# Approximate values from a learned model for materials that may not exist (not first-principles results)

With ML-r2SCAN+rVV10, we obtain for the dilute limit of Cr doping in hexagonal C (carbon) (P6₃/mmc) an E_sol relative to the pure solute element of 5.0 eV.

Calculations on Y7ScB32 (P4/mbm) with ML-DFT-r2SCAN yield a B0 of 174 GPa.

Calculations on the (110) surface of LiNiNbO4 (P4122) (from the bulk band edges) with ML-r2SCAN+U yield a valence band maximum below the vacuum level of 6.4 eV.

With ML-r2SCAN with HSE06 band edges, we obtain for CdTe(001) contacted by LaZn₅ (remark: this method failed a lab check) a Schottky barrier Φn of 0.1 eV.

With ML-DFT-r2SCAN, we obtain for Ba3InP3 (Pnma) a predicted energy band gap of 0.9 eV.

Calculations on an orthorhombic Hg₄SiTa₆(130) slab (Cmcm) with an ML model of the study of adsorption in HSE06+D4 (starting from r2SCAN's structures) yield a hydrogen adsorption energy E_ads at the HSE06-D4 level of -1.2 eV.

With an ML model of a dielectric-dependent hybrid+SOC, we obtain for the junction between SrGeO₃ and BiAl₀.₂₅Sc₀.₇₅O₃, coherently strained to (001)-oriented PbTiO₃ (remark: this method failed a lab check) a valence band offset Ev(first layer) − Ev(second layer) of -0.9 eV.

With ML-DFT-r2SCAN, we obtain for trigonal C₁₄In₃Na₂Sn₄Ta₁₄ (P-31m) an enthalpy of formation of -0.5 eV per atom.